# Values estimated by a neural network for possibly hypothetical materials

CsGaSeO (Cc) / ML-DFT-r2SCAN / modulus of elasticity in shear: 11 GPa
amorphous La29In15Te41Se15 / ML-DFT-r2SCAN (remark: a learned potential made the glass) / zero-frequency dielectric constant: 25
magnesium orthostannate (Pnma) / ML-DFT-r2SCAN / mean linear CTE at 300 K: 11 10⁻⁶/K
Ba2AlTi2O7Br (P4bm) / ML-DFT-HSE06 / modulus of elasticity in shear: 43 GPa
In2O3(100) with a PdGa(110) overlayer / ML-r2SCAN+rVV10 (remark: this method failed a lab check) / work of separation per unit area: 2.0 J/m^2
Lu3Ta4GaO12 (R-3) / ML-DFT-r2SCAN / effective mass of electrons: 5 m₀
InTa3N6(230) surface (Pbcm) / ML-DFT-r2SCAN / surface energy: 1.2 J/m^2
junction between In0.9375Ga0.0625As0.5625P0.4375 and In0.25Al0.75As0.9375P0.0625, (001) orientation, at the in-plane lattice constant of In0.25Ga0.75As / ML-HSE06 + spin-orbit coupling (remark: this method failed a lab check) / conduction band step from In0.9375Ga0.0625As0.5625P0.4375 to In0.25Al0.75As0.9375P0.0625: 0.8 eV